Machine-learned estimates follow: all values approximate what the named method would give, and none is a calculation or measurement. Some random noise has been added.

If surrogate HSE06 is used for the nearest-neighbour pair of an extra Ti atom on the monolayer and an adsorbed Al atom in 1L MoS2 (remark: all defects neutral), the resulting defect-pair binding energy is 1.4 eV.
Based on surrogate HSE06, the E_bind (neutral pair from neutral constituents, energy cost of separating the pair) for Y_Ga–Sc_Ga in gallium nitride is estimated at about 0.4 eV.
The surrogate HSE06 value of the pairing energy for neutral pair from neutral constituents (positive means attraction) for La on Zn's site next to Sc on Zn's site in zinc-blende ZnS (F-43m) is 0.7 eV.
Checked the surrogate HSE06 pairing energy (neutral defects, positive means attraction) for the aluminum–zirconium complex (Al_i–Zr_C) in cubic diamond (C) and got 2.4 eV.
In the surrogate HSE06 description of the vanadium adatom and an added S atom on top of the layer on neighbouring sites in 1L WSe2 (remark: all defects neutral), the binding energy is 3.0 eV.
Checked the surrogate HSE06 binding energy (positive if they attract) (between neutral defects) for the Au–Ba complex (Au_In–Ba_In) in bixbyite In2O3 and got 0.4 eV.
The pairing energy (neutral pair from neutral constituents, energy released on pairing) obtained with surrogate HSE06 for a Hf-on-Ce substitution complexed with a Se-on-O substitution (HfCe–SeO) in ceria (CeO2) (Fm-3m) is about 0.5 eV.
Our surrogate HSE06 estimate of the E_bind for neutral pair from neutral constituents (isolated defects minus complex) for a vacancy–Ni defect pair (V_Ce–Ni_Ce) in ceria (CeO2) (Fm-3m, #225) is about -0.87 eV.
The association energy (positive means attraction) for neutral pair from neutral constituents that surrogate HSE06 assigns to a titanium interstitial defect paired with scandium incorporated on the aluminum sublattice (Tiᵢ–Sc_Al) in alpha-alumina (R-3c, #167) is 1.0 eV.
